Estimated by a model fitted to DFT

P6222 NbGe2(10-10) on P4/mmm PdHg(110) was studied in surrogate r²SCAN+rVV10, where its ideal work of separation equals 2.25 J m-2.